Rough figures, taken from calculations and perturbed at random.

Going by approximate r²SCAN, the migration barrier for 3D diffusion for Sn migration by the vacancy mechanism in GaP (F-43m, zinc-blende, on Ga's site, paired with a vacancy of Ga, charge -2) should be 2.49 eV.
According to approximate r2SCAN+rVV10, the ideal work of separation (W<sub>sep</sub>) for Pb<sub>2</sub>ZrTiO<sub>6</sub>(100) [perovskite (110)] deposited on Sc<sub>2</sub>Te<sub>3</sub>(001) equals 1.18 J/m2.
As for B migration by the interstitial mechanism in AlN (P63mc, wurtzite, charge -1, unpaired electrons: 2) (remark: If the spin changes on the way, to 0 unpaired electrons, the barrier in r2SCAN could be as low as 0.70 eV; In HSE06 the form with 0 unpaired electrons is 0.08 eV lower, and its own barrier is 0.64 eV), the upper-bound migration barrier for 3D percolation with approximate r²SCAN comes out at 2.5 eV.
Note on a vertical Bi<sub>2</sub>Te<sub>2</sub>Se/HfNI heterostructure of monolayers (remark: this method failed a lab check: barrier for holes): VBO (bottom layer relative to the top layer) with approximate r2SCAN+rVV10 with HSE06 band edges is about 1.03 eV.
For reference, the approximate r2SCAN+rVV10 with HSE06 band edges n-type SBH for Os(0001) in contact with TiO<sub>2</sub>(001) (anatase type) is 0.52 eV.
The approximate r²SCAN diffusivity activation energy E<sub>A</sub> for Al-vacancy-assisted migration of Al-site Ru in Al is 2.74 eV.
At the approximate r²SCAN level, the ΔE relative to the closest pair (lowest found, q = -2, d = 4.85 Å) for an In monovacancy next to a Ga antisite on the Zn site in InGaZnO<sub>4</sub> (indium gallium zinc oxide) (P2/m, No. 10, ordered alloy phase) (remark: Ga_Zn–v_In can rearrange into a lower defect) is 0.2 eV.
As for an Al monovacancy next to a N dopant on an O site in rhombohedral LaAlO<sub>3</sub>, the ΔE relative to the closest pair (lowest found, q = -4, d = 4.14 Å) with approximate r²SCAN comes out at -0.57 eV.
As for Pmn21 Cu2CdSiSe4(010) on P-3m1 Mg3Sb2(10-11), the CBO (film relative to the substrate) with approximate r2SCAN+rVV10 with HSE06 band edges comes out at -0.20 eV.
Estimated bulk-to-site segregation energy for the Si/amorphous Ti<sub>0.50</sub>Si<sub>0.50</sub> interface (sample 11) with B in place of Si at site 1 of layer 1 (neighboring atoms: 3 Ti and 3 Si) (approximate HSE06 + SOC): about -0.7 eV.
Within the approximate HSE06 approximation, the migration barrier E<sub>m</sub> in the [0 1 0] direction for Mn migration by the interstitial mechanism in InGaZnO4 (P2/m, ordered crystalline, charge +3, unpaired electrons: 4) (remark: In r2SCAN a form with the displaced host atom further from the guest, or the host further rearranged, lies up to 0.1 eV below the lowest compact form) takes the value 0.92 eV.
Result for a vertical InSe/WSi<sub>2</sub>N<sub>4</sub> heterostructure of monolayers, approximate r2SCAN+rVV10 with HSE06 band edges level, CBO (top layer relative to the bottom layer): -1.25 eV.
For the GaP/Si(001) interface containing F interstitials (1.69×10¹⁴ cm⁻²), approximate HSE06 gives the E(impurity in GaP) − E(impurity in Si) as 0.24 eV.
If you need the valence band offset (barrier for holes from the semiconductor into the insulator) for the amorphous HfO<sub>1.71</sub>N<sub>0.19</sub>/GaSb interface (remark: a learned potential made the glass; this method failed its lab check), approximate r2SCAN with hybrid band edges gives 2.5 eV.
The approximate r²SCAN result for the band offset shift (In<sub>0.5</sub>Ga<sub>0.5</sub>P − GaAs) of Bi replacing As or P at the interface of In<sub>0.5</sub>Ga<sub>0.5</sub>P grown on GaAs(001) (1.56×10¹⁴ cm⁻²) is 0.0 eV.
Approximate r2SCAN with hybrid band edges conduction band offset (insulator minus the semiconductor) for the amorphous La<sub>0.7</sub>Si<sub>0.3</sub>O<sub>1.2</sub>N<sub>0.3</sub>/GaN interface (remark: a learned potential made the glass; this method failed a lab check: barrier for electrons): about 1.66 eV.
The CBO (film relative to the substrate) obtained with approximate r2SCAN+rVV10 with HSE06 band edges for R-3 YI3(0001) on P21/c LaVO4(001) is -0.03 eV.
With the approximate r²SCAN functional, the E<sub>seg</sub> (from bulk Si) for Cu as an interstitial at the interface of Ge on Si(001) (0.84×10¹⁴ per cm²) (remark: another sort of site lies lower) works out to 0.03 eV.
